crystal & symmetry & case & functional & remark & result \\
\hline
Th2Ta4Ga2Pt9W & I4/mmm & - & ML-r2SCAN meta-GGA & - & bare plasma frequency ωpl 3.46 eV \\
Eu5C6 & P63/mcm & - & ML-r2SCAN meta-GGA & - & average linear thermal expansion coefficient at room temperature 11.3 ppm/°C \\
Mg2Li3SbO6 & C2/m & - & ML-HSE06 hybrid DFT & - & estimated band gap 5.75 eV \\
tetragonal MoSi2(101) contact on tetragonal Ba2ZrO4(001) & - & - & ML-r2SCAN+rVV10 with HSE06 band edges & this method failed a lab check & n-type Schottky barrier 1.18 eV \\
cubic SrS(100)/cubic GaN(110) interface & - & - & ML-r2SCAN+rVV10 & this method failed a lab check & work of separation W_sep 0.75 J/m2 \\
CsSbP2O8 & P-3 & Si-on-Sb substitution, in the growth limit that most favours this defect & ML-r2SCAN with HSE06 band edges & further charges may be stable & formation energy with the Fermi level at midgap 0.82 eV \\
NbSbO5 & C2/c & absolute temperature 300 K & ML-r2SCAN meta-GGA & - & κ_lat without phonon-isotope scattering 7.4 W m-1 K-1 \\
Mg8Be3PtSe4S8 & Cmc21 & - & ML-r2SCAN+rVV10 & - & B0 68 GPa \\
NaGeTaO5 & P21/c & - & ML-r2SCAN meta-GGA & - & static dielectric constant 17.9 \\
amorphous Hf47Zn28Al25 oxide & - & - & ML-r2SCAN meta-GGA & a learned potential made the glass & static relative permittivity 15.4 \\
Fm-3m PbF2(110) on P4mm BaTiO3(100) & - & - & ML-r2SCAN+rVV10 with HSE06 band edges & - & barrier height for holes going from PbF2 to BaTiO3 -0.43 eV \\
Ga5Pt3Sr2 & Ibam & - & ML-r2SCAN meta-GGA & - & G-modulus 33.0 GPa \\
diarsenic tritelluride (As2Te3) & Ia-3 & As vacancy defect, in the growth limit that most favours this defect & ML-r2SCAN with HSE06 band edges & further charges may be stable & formation energy with the Fermi level at midgap 0.56 eV \\
Rh3Pd15Fe3In2 & P6/mmm & - & ML-DFT (PBEsol) & - & electrical resistivity at 300 K 20.1 μΩ·cm \\
amorphous Si79Sc12La9 oxide & - & - & an ML model of a learned potential & - & density ρ 2.69 g/cm3 \\
Mg2Zn2SnGe & P4mm & - & ML-r2SCAN meta-GGA & - & bare plasma frequency ωpl 3.81 eV \\